ML estimates (not simulated directly).

formula, functional, remark, elastic modulus (E) [GPa]
amorphous Si85C15 at 2.384 g/cm³, ML-r2SCAN+rVV10, a learned potential made the glass, 134
amorphous (ZnO)0.58(Ta2O5)0.183(ZrO2)0.237, ML-r2SCAN+rVV10, a learned potential made the glass, 103
amorphous Co61P27Nb5C7, ML-r2SCAN meta-GGA, a learned potential made the glass; the modulus is about 15% above a fully relaxed glass's, 174
"amorphous B55C4N35H6 (at.%, 2.497 g/cc)", ML-r2SCAN+rVV10, a learned potential made the glass, 300
amorphous Ti56N44 (1.812 g/cc), ML-r2SCAN+rVV10, a learned potential made the glass, 177
amorphous Zr27In22As51, ML-r2SCAN+rVV10, a learned potential made the glass, 61
amorphous Ge15Si17P7Se61, ML-r2SCAN+rVV10, a learned potential made the glass, 16
amorphous Fe69B15Ga12Zr4, ML-r2SCAN meta-GGA, a learned potential made the glass; the modulus is about 15% above a fully relaxed glass's, 144
amorphous W0.95Ti0.05O1.506N0.963, ML-r2SCAN+rVV10, a learned potential made the glass, 90
amorphous La33Y26Se41, ML-r2SCAN+rVV10, a learned potential made the glass, 52
"amorphous Si59C13N28 (at.%, 2.580 g/cc)", ML-r2SCAN+rVV10, a learned potential made the glass, 183
amorphous Si0.64Nb0.36O0.872N0.872, ML-r2SCAN+rVV10, a learned potential made the glass, 134